{"compound": "Zr2ScIr3", "space_group": "P4/mmm", "method": "ML-r2SCAN", "log moment slope with log volume": 4.0}
{"compound": "Ba5MgMn9Te14", "space_group": "P-3", "system": "at 300 K", "method": "ML-r2SCAN+rVV10", "isochoric heat capacity [MJ/(m³ K)]": 1.3}